ML estimates

Task: estimate the ML-r2SCAN with hybrid band edges result for an a-Dy0.5Mg0.5Te0.76N0.33/GaN stack (remark: a learned potential made the glass; this method failed a lab check; 4f levels left out).
Answer: conduction-band offset ΔEc (barrier for electrons) 0.8 eV

Task: estimate the ML-r2SCAN with hybrid band edges result for amorphous Ga0.6Pr0.4O0.91N0.39 on Si (remark: a learned potential made the glass; this method failed a lab check; 4f levels left out).
Answer: conduction-band offset ΔEc (barrier for electrons) 0.6 eV